Calculated results with some random noise added

## IGZO (InGaZnO4) in P2/m, no. 10, In vacancy adjacent to a Zn-on-Ga antisite, ordered alloy phase
approximate hybrid DFT (HSE06) results
remark: Zn_Ga–v_In(+1) can rearrange into a lower defect; the host may rearrange around Zn_Ga–v_In(+1); a lower state of Zn_Ga–v_In(+1) may be missing; Zn_Ga–v_In(0) can rearrange into a lower defect; the host may rearrange around Zn_Ga–v_In(0); Zn_Ga–v_In can rearrange into a lower defect
charge-state transition level (0/+) under the CBM: 1.85 eV

## bixbyite In2O3 in Ia-3, Zn on In's site next to a vacancy of In
approximate hybrid DFT (HSE06) results
remark: the host may rearrange around Zn_In–v_In(0)
binding energy of the complex for neutral defects (energy cost of separating the pair): 0.94 eV

## α-quartz SiO2 in P3221, F on O's site next to a vacancy of Si
approximate hybrid DFT (HSE06) results
remark: v_Si(-3) may not be converged
binding energy of the complex for (F_{O}–V_{Si}) (q = -2) formed from F_{O} (q = +1) + V_{Si} (q = -3) (energy cost of separating the pair): 5.93 eV

## monoclinic HfO2 in P21/c, C on O's site next to Nb on Hf's site
approximate hybrid DFT (HSE06) results
binding energy of the complex for (C_{O}–Nb_{Hf}) (q = -3) formed from C_{O} (q = -2) + Nb_{Hf} (q = -1) (energy cost of separating the pair): -0.57 eV

## corundum (aluminum oxide), substitutional La on the Al site adjacent to substitutional Ga on the Al site
approximate hybrid DFT (HSE06) results
charge-state transition level (+/2+) referenced to the VBM: 0.49 eV

## zinc-blende SiGe in F-43m, vacancy of Ge next to interstitial O, an ordered alloy
approximate hybrid DFT (HSE06) results
remark: v_Ge–O_i can rearrange into a lower defect; v_Ge(0) can rearrange into a lower defect
binding energy of the complex for E_F at the VBM (energy cost of separating the pair): 2.59 eV

## HZO (HfZrO4) in Pc, no. 7, substitutional F on the O site adjacent to substitutional Al on the Hf site, ordered alloy phase
approximate hybrid DFT (HSE06) results
charge-state transition level (0/+) under the CBM: 5.15 eV

## fluorite-type cobalt disilicide, V_{Co}-mediated Mo_{Co} diffusion
approximate DFT (r2SCAN) results
migration energy (E_m) for three-dimensional transport: 2.53 eV

## cubic scandia, substitutional Mg on the Sc site adjacent to substitutional F on the O site
approximate hybrid DFT (HSE06) results
remark: the host may rearrange around Mg_Sc(+1)
binding energy of the complex for Fermi level at the host's own trapped hole's level (energy cost of separating the pair): 0.03 eV

## cubic cadmium telluride, substitutional As on the Te site adjacent to substitutional Ag on the Cd site
approximate hybrid DFT (HSE06) results
binding energy of the complex for (Ag_{Cd}–As_{Te}) (q = -2) formed from Ag_{Cd} (q = -1) + As_{Te} (q = -1) (energy cost of separating the pair): -0.88 eV

## LaAlO3 in R-3c, Hf migration by the interstitial mechanism, rhombohedral, charge +2, unpaired electrons: 2
approximate DFT (r2SCAN) results
remark: In HSE06 the form with 0 unpaired electrons is 0.05 eV lower, and its own barrier is 2.66 eV
migration energy (E_m) for three-dimensional transport: 2.76 eV

## baddeleyite (zirconium dioxide), Zr vacancy adjacent to substitutional Ge on the Zr site
approximate hybrid DFT (HSE06) results
remark: the host may rearrange around Ge_Zr–v_Zr(0); the host may rearrange around v_Zr(0); v_Zr can rearrange into a lower defect
binding energy of the complex for neutral defects (energy cost of separating the pair): 1.11 eV

## β-gallium(III) oxide, diffusion of interstitial Co, triply positive
approximate hybrid DFT (HSE06) results
remark: r2SCAN's barrier changed by -0.31 eV from the smaller supercell to the larger, so it may not be converged in the cell's size; At the highest saddle the closed shell isn't the lowest electronic state; If the spin changes on the way, to 4 unpaired electrons, the barrier in r2SCAN in the smaller cell could be as low as 1.05 eV; In r2SCAN, in the smaller cell, this record's own spin lies at only 0.96 eV at the highest saddle of the path with 4 unpaired electrons; If the spin changes on the way, to 2 unpaired electrons, the barrier in r2SCAN could be as low as 0.83 eV; If the spin changes on the way, to 2 unpaired electrons, the barrier in HSE06 could be as low as 0.78 eV; In r2SCAN, in the smaller cell, this record's own spin lies at only 0.80 eV at the highest saddle of the path with 2 unpaired electrons
migration barrier along [0 1 0]: 2.37 eV

## orthorhombic disilicon dinitride oxide, diffusion of interstitial F, singly negative
approximate DFT (r2SCAN) results
migration barrier along [0 0 1]: 1.43 eV

## c-boron nitride, substitutional C on the B site adjacent to substitutional C on the B site
approximate hybrid DFT (HSE06) results
binding energy of the complex for E_F at midgap (energy cost of separating the pair): -1.06 eV

## zincblende gallium antimonide, substitutional Zn on the Ga site adjacent to substitutional Te on the Sb site
approximate hybrid DFT (HSE06) results
binding energy of the complex for E_F at midgap (energy cost of separating the pair): 0.34 eV

## 4H-silicon carbide, substitutional vanadium on the Si site adjacent to substitutional B on the Si site
approximate hybrid DFT (HSE06) results
charge-state transition level (2-/-) referenced to the VBM: 2.43 eV

## wurtzite gallium(III) nitride in P63mc, no. 186, substitutional B on the Ga site adjacent to substitutional Al on the Ga site
approximate hybrid DFT (HSE06) results
charge-state transition level (0/+) referenced to the VBM: 0.06 eV

## beta-silicon nitride, substitutional Mg on the Si site adjacent to substitutional Al on the Si site
approximate hybrid DFT (HSE06) results
charge-state transition level (3-/2-) referenced to the VBM: 2.9 eV

## diamond-cubic Ge in Fd-3m, Sn on Ge's site next to interstitial F
approximate hybrid DFT (HSE06) results
charge-state transition level (-/+) referenced to the VBM: -0.05 eV

## A-lanthana, substitutional Zr on the La site adjacent to substitutional Si on the La site
approximate hybrid DFT (HSE06) results
binding energy of the complex for (Si_{La}–Zr_{La}) (q = +2) formed from Si_{La} (q = +1) + Zr_{La} (q = +1) (energy cost of separating the pair): 0.23 eV

## diamond cubic silicon in Fd-3m, no. 227, substitutional Sn adjacent to substitutional In
approximate hybrid DFT (HSE06) results
binding energy of the complex for neutral defects (energy cost of separating the pair): 0.06 eV

## bcc tungsten, V_{W}-mediated Mo_{W} diffusion
approximate DFT (r2SCAN) results
migration energy (E_m) for three-dimensional transport: 1.86 eV

## cubic Y2O3 in Ia-3, Ge on Y's site next to a vacancy of O
approximate hybrid DFT (HSE06) results
binding energy of the complex for (Ge_{Y}–V_{O}) (q = +3) formed from Ge_{Y} (q = +1) + V_{O} (q = +2) (energy cost of separating the pair): 0.19 eV